Estimates, from a fitted model

ML-estimated c lattice parameter [Å]
LuLi4 (space group I4/m): 6.31
Co₆Cr₇Al₅ (space group P6₃/mmc): 7.33
YRh₂In₂ (space group I4/mmm): 9.26
Dy₂RhSb₈ (space group P4/mmm): 10.14
NaGdTe₂ (space group R3̄m): 22.22
MnReSi (space group P-62m): 3.579
Cs2MnSi3S9 (space group P63/m): 8.45
BaCa(WO₄)₂ (space group I4₁/a): 13.11
GeSe₀.₁S₁.₉ (space group P6₃/mmc): 11.42
SrAs (space group P-62m): 5.95
YMn₆Te₆ (space group P6/mmm): 7.41
AsHCl₄ (space group I4₁/a): 10.61
LaCo₂B₂C (space group I4/mmm): 10.10
BaSi₃Pd₂ (space group P6/mmm): 6.04
GeCoGd (space group P4/nmm): 6.48
Ni₅PEr₂ (space group I4/mcm): 10.85
CsGdOs₄ (space group P4/nbm): 7.44
Lu2WAl4P2 (space group I4/mmm): 18.67
Ag6HgS4 (space group P63mc): 6.78
C₆H₄Br₅Mo₂O₄ (space group R3̄): 11.42
Nb₅.₈Fe₇.₂ (space group R3̄m): 16.16
Ca₁₃Sn₁₀H₁₂O₃₄F₁₀ (space group R3̄): 9.32
Os₂Ge (space group P3̄m1): 4.753
TmNiAsO (space group P4/nmm): 8.67
Rb₃V₂TbO₈ (space group P3̄m1): 7.39
Ta₆.₅₈Co₀.₄₂Fe₆ (space group R3̄m): 18.38
ZrGaCu (space group P6̄m2): 5.39
K2CoO2 (space group I4/mmm): 10.36
BaMnHSb (space group P4/nmm): 9.79
EuFeF4 (space group I4/mcm): 8.27
DyFe₃B (space group P4mm): 6.27
YRu₄Sn₆ (space group I4̄2m): 10.55